Output of a DFT surrogate for known or invented materials

Calculations on amorphous Zr53La33N14 oxide with ML-r2SCAN with HSE06's shift (remark: a learned potential made the glass; this method failed a lab check) yield an index of refraction at 633 nm of 2.122. With ML-r2SCAN with HSE06's shift, we obtain for amorphous silicon germanium niobium oxide (Ge/(Si+Ge+Nb) = 0.16, Nb/(Si+Ge+Nb) = 0.1) (remark: a learned potential made the glass; this method failed a lab check) an index of refraction at 633 nm of 1.541. Calculations on amorphous hafnium niobium yttrium silicon oxide (Nb/(Hf+Nb+Y+Si) = 0.28, Y/(Hf+Nb+Y+Si) = 0.21, Si/(Hf+Nb+Y+Si) = 0.09) with ML-r2SCAN with HSE06's shift (remark: a learned potential made the glass; this method failed a lab check) yield an index of refraction at 633 nm of 2.063. With ML-r2SCAN with HSE06's shift, we obtain for amorphous SiAlBON (26.5 at.% Si, 6 at.% Al, 2.8 at.% B, 61.4 at.% O and 3.2 at.% N) (remark: a learned potential made the glass; this method failed a lab check) an index of refraction at 633 nm of 1.508. Calculations on amorphous PAlHfCaON (20.2 at.% P, 8.1 at.% Al, 5.1 at.% Hf, 3.3 at.% Ca, 38 at.% O and 25.3 at.% N) with ML-r2SCAN with HSE06's shift (remark: a learned potential made the glass; this method failed a lab check) yield an index of refraction at 633 nm of 1.861. With ML-r2SCAN with HSE06's shift, we obtain for amorphous silicon yttrium aluminum oxide (Y/(Si+Y+Al) = 0.26, Al/(Si+Y+Al) = 0.11) (remark: a learned potential made the glass; this method failed a lab check) an index of refraction at 633 nm of 1.637. With ML-r2SCAN with HSE06's shift, we obtain for amorphous zinc indium tungsten oxide (In/(Zn+In+W) = 0.19, W/(Zn+In+W) = 0.16) (remark: a learned potential made the glass; this method failed a lab check) an index of refraction at 633 nm of 2.065. Calculations on amorphous zinc magnesium boron oxide (Zn0.87Mg0.09B0.04O1.02) with ML-r2SCAN with HSE06's shift (remark: a learned potential made the glass; this method failed a lab check) yield an index of refraction at 633 nm of 2.008. With ML-r2SCAN with HSE06's shift, we obtain for amorphous tellurium aluminum zirconium oxide (Al/(Te+Al+Zr) = 0.36, Zr/(Te+Al+Zr) = 0.07) (remark: a learned potential made the glass; this method failed a lab check) an index of refraction at 633 nm of 1.984. Calculations on amorphous hafnium lanthanum aluminum tantalum oxide (La/(Hf+La+Al+Ta) = 0.27, Al/(Hf+La+Al+Ta) = 0.2, Ta/(Hf+La+Al+Ta) = 0.04) with ML-r2SCAN with HSE06's shift (remark: a learned potential made the glass; this method failed a lab check) yield an index of refraction at 633 nm of 2.009. With ML-r2SCAN with HSE06's shift, we obtain for amorphous Hf-Ti-O (cation ratio Hf:Ti = 62:38) (remark: a learned potential made the glass; this method failed a lab check) an index of refraction at 633 nm of 2.210. Calculations on amorphous Sn-Si-Hf-O (cation ratio Sn:Si:Hf = 66:28:6) with ML-r2SCAN with HSE06's shift (remark: a learned potential made the glass; this method failed a lab check) yield an index of refraction at 633 nm of 1.888. Calculations on amorphous In31Zn29Ge25Ta15 oxide with ML-r2SCAN with HSE06's shift (remark: a learned potential made the glass; this method failed a lab check) yield an index of refraction at 633 nm of 1.984. Calculations on amorphous Si0.658N0.342:H (21 at.% H, 2.178 g/cc) with ML-r2SCAN with HSE06's shift (remark: a learned potential made the glass; this method failed a lab check) yield an index of refraction at 633 nm of 2.78. Calculations on amorphous Ta69Ni31 oxide with ML-r2SCAN with HSE06's shift (remark: a learned potential made the glass; this method failed a lab check) yield an index of refraction at 633 nm of 2.088. Calculations on amorphous tantalum hafnium titanium oxide (Ta0.77Hf0.15Ti0.08O2.385) with ML-r2SCAN with HSE06's shift (remark: a learned potential made the glass; this method failed a lab check) yield an index of refraction at 633 nm of 2.117. With ML-r2SCAN with HSE06's shift, we obtain for amorphous ZrYHfON (20.2 at.% Zr, 11.4 at.% Y, 6.5 at.% Hf, 44.5 at.% O and 17.3 at.% N) (remark: a learned potential made the glass; this method failed a lab check) an index of refraction at 633 nm of 2.329. Calculations on amorphous hafnium lanthanum aluminum oxide (Hf0.88La0.07Al0.05O1.94) with ML-r2SCAN with HSE06's shift (remark: a learned potential made the glass; this method failed a lab check) yield an index of refraction at 633 nm of 2.071. Calculations on amorphous SiZrLaON (31.1 at.% Si, 4.9 at.% Zr, 4.4 at.% La, 21.4 at.% O and 38.1 at.% N) with ML-r2SCAN with HSE06's shift (remark: a learned potential made the glass; this method failed a lab check) yield an index of refraction at 633 nm of 2.031. With ML-r2SCAN with HSE06's shift, we obtain for amorphous indium zinc silicon oxide (Zn/(In+Zn+Si) = 0.3, Si/(In+Zn+Si) = 0.16) (remark: a learned potential made the glass; this method failed a lab check) an index of refraction at 633 nm of 1.985. With ML-r2SCAN with HSE06's shift, we obtain for amorphous hafnium strontium zirconium lanthanum oxide (Sr/(Hf+Sr+Zr+La) = 0.29, Zr/(Hf+Sr+Zr+La) = 0.06, La/(Hf+Sr+Zr+La) = 0.05) (remark: a learned potential made the glass; this method failed a lab check) an index of refraction at 633 nm of 1.970. With ML-r2SCAN with HSE06's shift, we obtain for amorphous germanium titanium silicon niobium oxide (Ti/(Ge+Ti+Si+Nb) = 0.3, Si/(Ge+Ti+Si+Nb) = 0.2, Nb/(Ge+Ti+Si+Nb) = 0.18) (remark: a learned potential made the glass; this method failed a lab check) an index of refraction at 633 nm of 1.872. Calculations on amorphous Ni94B6 oxynitride with 59% N with ML-r2SCAN with HSE06's shift (remark: a learned potential made the glass; this method failed a lab check) yield an index of refraction at 633 nm of 2.250. Calculations on amorphous Zr60Ti24Ba16 oxide with ML-r2SCAN with HSE06's shift (remark: a learned potential made the glass; this method failed a lab check) yield an index of refraction at 633 nm of 2.130. Calculations on amorphous zirconium lanthanum barium oxide (La/(Zr+La+Ba) = 0.31, Ba/(Zr+La+Ba) = 0.06) with ML-r2SCAN with HSE06's shift (remark: a learned potential made the glass; this method failed a lab check) yield an index of refraction at 633 nm of 2.105. Calculations on amorphous In45Ga36Zn19 oxide with ML-r2SCAN with HSE06's shift (remark: a learned potential made the glass; this method failed a lab check) yield an index of refraction at 633 nm of 2.040. With ML-r2SCAN with HSE06's shift, we obtain for amorphous Sn56Zn24Ga13In7 oxide (remark: a learned potential made the glass; this method failed a lab check) an index of refraction at 633 nm of 2.057. Calculations on amorphous AlHfZrON (16.1 at.% Al, 14.9 at.% Hf, 9.2 at.% Zr, 34.7 at.% O and 25.1 at.% N) with ML-r2SCAN with HSE06's shift (remark: a learned potential made the glass; this method failed a lab check) yield an index of refraction at 633 nm of 2.265. With ML-r2SCAN with HSE06's shift, we obtain for amorphous C34H46Ga20 at 2.080 g/cm³ (remark: a learned potential made the glass; this method failed a lab check) an index of refraction at 633 nm of 2.311. With ML-r2SCAN with HSE06's shift, we obtain for amorphous silicon strontium germanium oxide (Sr/(Si+Sr+Ge) = 0.37, Ge/(Si+Sr+Ge) = 0.15) (remark: a learned potential made the glass; this method failed a lab check) an index of refraction at 633 nm of 1.629. Calculations on amorphous tin zinc zirconium indium oxide (Zn/(Sn+Zn+Zr+In) = 0.3, Zr/(Sn+Zn+Zr+In) = 0.16, In/(Sn+Zn+Zr+In) = 0.04) with ML-r2SCAN with HSE06's shift (remark: a learned potential made the glass; this method failed a lab check) yield an index of refraction at 633 nm of 2.069. With ML-r2SCAN with HSE06's shift, we obtain for amorphous In-B-O (cation ratio In:B = 95:5) (remark: a learned potential made the glass; this method failed a lab check) an index of refraction at 633 nm of 2.129.